The numbers that follow are not calculations or measurements: all are machine-learned estimates of what the specified method would give. Some random noise has been added.

The short answer is that the surrogate r2SCAN interfacial work of separation for the Cu(001)/SiO2(101) (α-cristobalite structure) boundary decorated with a sheet density of 4.9e14 C atoms per cm² (remark: not checked against measurements) is 0.0 J/m².
The surrogate HSE06 number for the complex binding energy (neutral defects, energy cost of separating the pair) of the Cr_i-S_F associate in CaF2 (#225) is about 6.4 eV.
The table lists the surrogate r2SCAN interface segregation energy (lowest-energy interface site minus semiconductor bulk site) for N on a host lattice site at the junction of Mo3Ge and Si(100) (remark: an idealized interface) as -2.29 eV.
What does surrogate HSE06 give for the trap binding energy (last interstitial only, all species neutral, positive if trapped) of one S atom in an interstitial position held at the dopant-decorated vacancy As3V in diamond cubic elemental silicon? 2.3 eV.
For the SeS3V cluster in diamond cubic elemental silicon (Fd-3m) (remark: all defects neutral), the total cluster binding energy at the surrogate HSE06 level of theory is 10.9 eV.
In the case of a Ga–Re defect pair (GaSi–ReGe) in zinc blende Si$_{0.5}$Ge$_{0.5}$ (an ordered alloy), the E$_{b}$ for neutral pair from neutral constituents (energy cost of separating the pair) from surrogate HSE06 is -0.2 eV.
